Within ML-r²SCAN+rVV10 with HSE06 band edges, single-layer gallium telluride in contact with tantalum nitride (100) (remark: this method failed a lab check) is found to have an electron barrier of 0.47 eV. HfScSi2As2 (space group P4mm) was studied in ML-DFT (r2SCAN), where its bulk modulus equals 113 GPa. Within ML-r²SCAN+rVV10 with HSE06 band edges, interstitial Cd in CdZnTe2 (space group R3m) (in the growth that favours it most) (remark: further charges may be stable) is found to have a formation energy with Fermi level in mid gap of 1.60 eV. Within ML-DFT (r2SCAN), dilute-limit Mn incorporation in Ag (silver) is found to have a heat of solution from its element of 0.21 eV. Within ML-DFT (r2SCAN), C10 Ca1 Tm1 Y6 (space group P2/m) is found to have a bulk modulus of 99 GPa. Within ML-HSE06 + SOC, the In$_{0.1875}$Al$_{0.5}$Ga$_{0.3125}$Sb/GaPSb (Sb fraction 0.75) interface, coherently strained to (001)-oriented GaSb (remark: this method failed a lab check) is found to have a hole barrier from the first layer into the second of -0.11 eV. The (110) face of gallium aluminum phosphide (GaAl$_{26}$P$_{27}$) (space group F$\bar{4}$3m, cubic) was studied in ML-DFT (r2SCAN), where its ionization potential equals 5.97 eV. amorphous Si$_7$As$_{72}$S$_{21}$ (at.%) was studied in ML-r²SCAN+D3 (remark: a learned potential made the glass), where its formation energy equals -0.02 eV/atom. Within ML-r²SCAN+rVV10 with HSE06 band edges, zinc (0001) bonded to orthorhombic perovskite-structured sodium tantalate (001) is found to have an electron barrier of 0.13 eV. Within ML-DFT (r2SCAN), amorphous Co$_{46}$Fe$_{37}$Ta$_{10}$Cu$_7$ (at.%) (remark: a learned potential made the glass) is found to have a density of 9.69 g/cm³. the crystalline WYN$_2$/amorphous hafnium oxide interface, with 7 interfacial O atoms per nm² was studied in ML-DFT (r2SCAN) (remark: a learned potential made the glass; this method failed a lab check), where its effective work function equals 3.95 eV. The (110) face of scandium tantalum niobium oxide (ScTaNbO$_6$) (space group P4$_2$nm, tetragonal) was studied in ML-DFT (r2SCAN), where its surface energy equals 0.88 J/m². Within ML-RPBE, the (31$\bar{1}$) face of yttrium titanium nitride (Y$_2$Ti$_2$N$_3$) (space group C2/m, monoclinic) is found to have an adsorption energy of S by RPBE of -3.02 eV. Within ML-hybrid DFT (HSE06), C on As's site in BeZnGe2As4 (space group I-4) (remark: further charges may be stable) is found to have a transition level above valence band (0/-1) of 0.02 eV. GaRh3O6 (space group R-3) was studied in ML-hybrid DFT (HSE06), where its predicted band gap equals 2.80 eV. Within ML-HSE06 on a learned potential's paths, O vacancy diffusion in titanium copper gold oxide (Ti$_3$Cu$_6$Au$_4$O$_{14}$) (space group P$\bar{1}$, triclinic) (ion charge: -2, path: the easiest) is found to have a migration barrier of 0.89 eV. Within ML-r²SCAN+rVV10, BaNb$_4$O$_6$ (100)/GST124 (0001) (remark: this method failed a lab check) is found to have a work of separation of 1.36 J/m². SrMn4O8 (space group P-1) was studied in ML-r²SCAN+U, where its mean electron effective mass equals 2.36 electron masses. the Hg$_{0.125}$Zn$_{0.375}$Cd$_{0.5}$S$_{0.4375}$Se$_{0.5625}$/In$_{0.0625}$Al$_{0.625}$Ga$_{0.3125}$As$_{0.4375}$Sb$_{0.5625}$ interface, coherently strained to (001)-oriented InP was studied in ML-HSE06 + SOC (remark: this method failed a lab check), where its electron barrier from the first layer into the second equals 1.06 eV. amorphous (SiO$_2$)$_{0.418}$(Nb$_2$O$_5$)$_{0.177}$(HfO$_2$)$_{0.316}$(B$_2$O$_3$)$_{0.089}$ was studied in ML-r²SCAN+rVV10 (remark: a learned potential made the glass), where its formation energy equals -3.04 eV/atom. amorphous Si38Al38La24 oxynitride with 14% N was studied in an ML model of a learned potential, where its density equals 3.77 g/cm³. Within an ML model of a dielectric-dependent hybrid + SOC, the strontium stannate/LaSc$_{0.75}$In$_{0.25}$O$_3$ interface, coherently strained to (001)-oriented KTa$_{0.75}$Nb$_{0.25}$O$_3$ (remark: this method failed a lab check) is found to have an electron barrier from the first layer into the second of 2.72 eV. TlAsO3 (space group P-421c) was studied in ML-DFT (r2SCAN), where its hole mass equals 2.20 m_e. Ti3WN6 (space group R3) was studied in ML-DFT (r2SCAN), where its formation energy equals -1.23 eV per atom.